Surrogate-model predictions

tetragonal yttrium disilicide (001) on a potassium tetrachloroplatinate (111) substrate | ML-r2SCAN+rVV10 (remark: this method failed a lab check: work of separation) | work of separation: 0.38 J/m^2
rubidium sulfide (111) on a hexagonal molybdenum ditelluride (0001) substrate | ML-r2SCAN+rVV10 | work of separation: 0.24 J/m^2
hexagonal molybdenum disulfide (0001) on a silicon(110) substrate | ML-r2SCAN+rVV10 | work of separation: 0.42 J/m^2
copper(111) on a silver aluminum selenide (101) substrate | ML-r2SCAN+rVV10 (remark: this method failed a lab check: work of separation) | work of separation: 1.38 J/m^2
tantalum diboride (10$\bar{1}$2) on a tungsten carbide (10$\bar{1}$0) substrate | ML-r2SCAN+rVV10 | work of separation: 3.91 J/m^2
iron platinum (100) on a LaOS(201) substrate | ML-r2SCAN+rVV10 (remark: this method failed a lab check: work of separation) | work of separation: 1.73 J/m^2
copper(100) on a manganese selenide (100) substrate | ML-r2SCAN+rVV10 (remark: this method failed a lab check: work of separation) | work of separation: 1.37 J/m^2
R-3m PdCoO2(01-12) on P63/mmc Ti(0001) | ML-r2SCAN+rVV10 | work of separation: 5.13 J/m^2
Ti$_2$AlN(0001) on a magnesium silicide (111) substrate | ML-r2SCAN+rVV10 (remark: this method failed a lab check: work of separation) | work of separation: 2.3 J/m^2
dysprosium dihydride (110) on a Rb$_2$PtC$_2$(11$\bar{2}$0) substrate | ML-r2SCAN+rVV10 (remark: this method failed a lab check: work of separation) | work of separation: 0.86 J/m^2
yttrium fluorosulfide (10$\bar{1}$0) on a lithium bromide (110) substrate | ML-r2SCAN+rVV10 | work of separation: 0.44 J/m^2
platinum diselenide (0001) on a scandium aluminate (110) substrate | ML-r2SCAN+rVV10 (remark: this method failed a lab check: work of separation) | work of separation: 0.37 J/m^2
P4132 Nb3Al2C(110) on P63/m Ti3Se4(10-10) | ML-r2SCAN+rVV10 | work of separation: 2.14 J/m^2
iron monostannide (20$\bar{2}$1) on a monoclinic molybdenum dioxide (010) substrate | ML-r2SCAN+rVV10 | work of separation: 1.34 J/m^2
arsenic(0001) on a barium cerate (010) substrate | ML-r2SCAN+rVV10 (remark: this method failed a lab check: work of separation) | work of separation: 0.56 J/m^2
Fm-3m Co2MnGa(100) on P4/mmm CuAu(001) | ML-r2SCAN+rVV10 | work of separation: 4.35 J/m^2
Pbam Y4C5(100) on Cmcm DyCl3(001) | ML-r2SCAN+rVV10 (remark: this method failed a lab check: work of separation) | work of separation: 1.17 J/m^2
P63/mmc Hf(10-10) on R3m InSe(0001) | ML-r2SCAN+rVV10 (remark: this method failed a lab check: work of separation) | work of separation: 2.29 J/m^2
Pd$_3$Te$_2$(010) on a LaPt$_2$(110) substrate | ML-r2SCAN+rVV10 | work of separation: 2.36 J/m^2
copper(I) chloride (110) on a Sr$_2$GeSe$_4$(010) substrate | ML-r2SCAN+rVV10 | work of separation: 0.55 J/m^2
dimolybdenum nitride (001) on a sodium(100) substrate | ML-r2SCAN+rVV10 | work of separation: 1.08 J/m^2
NiAl(110) on ZrSiO4(100) (zircon structure) | ML-r2SCAN+rVV10 (remark: this method failed a lab check: a work of adhesion's change between two substrates) | work of separation: 0.9 J/m^2
HgIn(01$\bar{1}$2) on a platinum digermanide (010) substrate | ML-r2SCAN+rVV10 | work of separation: 1.53 J/m^2
R-3m Ba2PCl(10-14) on I4/mmm Sr4P2O(001) | ML-r2SCAN+rVV10 | work of separation: 1.09 J/m^2
cesium oxide (10$\bar{1}$4) on a Nb$_2$Se$_9$(001) substrate | ML-r2SCAN+rVV10 | work of separation: 0.54 J/m^2
SrIn$_2$P$_2$(10$\bar{1}$0) on a cesium bromide (110) substrate | ML-r2SCAN+rVV10 | work of separation: 0.31 J/m^2
AlInN$_2$(010) [wurtzite (10-10)] on a calcium chromate (110) substrate | ML-r2SCAN+rVV10 | work of separation: 0.92 J/m^2
Ir(111) on Si-ended CoSi(111) (FeSi structure) | ML-r2SCAN+rVV10 (remark: this method has passed no lab check, and failed one on pairs that react) | work of separation: 4.1 J/m^2
Nb$_3$Si(100) on a BiGaO$_3$(010) substrate | ML-r2SCAN+rVV10 (remark: this method failed a lab check: work of separation) | work of separation: 1.75 J/m^2
titanium nitride (100) on a Cu$_2$CdGeTe$_4$(001) substrate | ML-r2SCAN+rVV10 (remark: this method failed a lab check: work of separation) | work of separation: 1.03 J/m^2
Fm-3m ThGe(100) on Fm-3m PbSe(110) | ML-r2SCAN+rVV10 (remark: this method failed a lab check: work of separation) | work of separation: 1.1 J/m^2
Pm-3m ScPt(110) on Fm-3m Ba2MgWO6(110) | ML-r2SCAN+rVV10 (remark: this method failed a lab check: work of separation) | work of separation: 1.61 J/m^2